Estimated by a model fitted to DFT

Y3Ge5 (010) on a BaAg5 (10-10) substrate
functional: ML-estimated r2SCAN+rVV10
work of separation: 1.51 J/m²

Ag2F (01-11) on a GaSe (0001) (P63/mmc) substrate
functional: ML-estimated r2SCAN+rVV10
remark: this method failed a lab check: work of separation
work of separation: 0.58 J/m²

MoSi2 (110) on a hexagonal YSi2 (11-20) substrate
functional: ML-estimated r2SCAN+rVV10
work of separation: 2.51 J/m²

monoclinic MoTe2 (001) on a Zr2N2S (0001) substrate
functional: ML-estimated r2SCAN+rVV10
remark: this method failed a lab check: work of separation
work of separation: 0.62 J/m²

TiSi (001)–Pt3Sn (111) interface
functional: ML-estimated r2SCAN+rVV10
remark: this method has passed no lab check, and failed one on pairs that react
work of separation: 3.54 J/m²

P4/mcc TaTe4(100) on Immm V3B4(001)
functional: ML-estimated r2SCAN+rVV10
work of separation: 2.18 J/m²

Nb3Se4 (10-10) on a Pt2Te3 (0001) substrate
functional: ML-estimated r2SCAN+rVV10
work of separation: 0.85 J/m²

CrB (010) on a MgF2 (100) substrate
functional: ML-estimated r2SCAN+rVV10
remark: this method failed a lab check: work of separation
work of separation: 0.66 J/m²

Fe2B (101) on a Ta2Si (211) substrate
functional: ML-estimated r2SCAN+rVV10
work of separation: 4.38 J/m²

Pm-3m AuZn(110) on P6322 BaAl2O4(0001)
functional: ML-estimated r2SCAN+rVV10
remark: this method failed a lab check: work of separation
work of separation: 1.33 J/m²

Co2MnGe (100) on a Ba2ZnN2 (101) substrate
functional: ML-estimated r2SCAN+rVV10
remark: this method failed a lab check: work of separation
work of separation: 1.12 J/m²

BaS (100) on a Li3Sb (100) substrate
functional: ML-estimated r2SCAN+rVV10
work of separation: 0.98 J/m²